crystal	space group	functional	ħω_p [eV]
SnPd₆La	Fm3̄m	ML-r²SCAN	3.38
Rh₁₀LaCa	Pmmm	ML-r²SCAN	4.79
Ga₂NiCa₃	P4/mmm	ML-r²SCAN	5.42
Sn₄ZnAu₃Sr₂	P2₁/c	ML-r²SCAN	4.50
Ba3Hg3Si	C2/m	ML-r²SCAN	2.00
Nb₃NiCa	I4mm	ML-r²SCAN	3.79
Y3Au4Si4	Immm	ML-r²SCAN	3.16
AlZrIr₂	I4mm	ML-r²SCAN	4.88